ML-r2SCAN+rVV10 gives Zn6In2Te9Se2 (space group Cm, No. 8) (remark: without LO-TO splitting) a highest-frequency Γ mode without LO–TO splitting of 216 cm⁻¹.
ML-r2SCAN+U predicts that Ni3Fe3O8 (space group Imma, No. 74) (remark: without LO-TO splitting) has a highest-frequency Γ mode without LO–TO splitting of 661 cm⁻¹.
ML-r2SCAN meta-GGA gives MnPdAs (space group P-62m, No. 189) (remark: without LO-TO splitting) a highest-frequency Γ mode without LO–TO splitting of 224 cm⁻¹.
ML-HSE06 hybrid DFT predicts that YAlN2 (space group C2/c, No. 15) (remark: without LO-TO splitting) has a highest-frequency Γ mode without LO–TO splitting of 834 cm⁻¹.
ML-r2SCAN meta-GGA gives BaCr2SnS5 (space group P-1, No. 2) (remark: without LO-TO splitting) a highest-frequency Γ mode without LO–TO splitting of 361 cm⁻¹.
ML-r2SCAN meta-GGA predicts that CuRhO3 (space group Cmmm, No. 65) (remark: without LO-TO splitting) has a highest-frequency Γ mode without LO–TO splitting of 675 cm⁻¹.
ML-r2SCAN+rVV10 predicts that SeBrF (space group C2/m) (remark: without LO-TO splitting) has a highest-frequency Γ mode without LO–TO splitting of 410 cm⁻¹.
ML-r2SCAN meta-GGA gives Ba4YRe2O12 (space group R-3m, No. 166) (remark: without LO-TO splitting) a highest-frequency Γ mode without LO–TO splitting of 846 cm⁻¹.
ML-r2SCAN+rVV10 predicts that Cu2HgSnTe3Se (space group Cm, No. 8) (remark: without LO-TO splitting) has a highest-frequency Γ mode without LO–TO splitting of 209 cm⁻¹.
ML-r2SCANh predicts that LaGd7O12 (space group R-3c) (remark: without LO-TO splitting) has a highest-frequency Γ mode without LO–TO splitting of 581 cm⁻¹.
ML-r2SCAN meta-GGA predicts that Rb3Al2(PO4)3 (space group Cmc21) (remark: without LO-TO splitting) has a highest-frequency Γ mode without LO–TO splitting of 1220 cm⁻¹.
ML-r2SCAN meta-GGA gives SrBeGeO4 (space group Cc, No. 9) (remark: without LO-TO splitting) a highest-frequency Γ mode without LO–TO splitting of 906 cm⁻¹.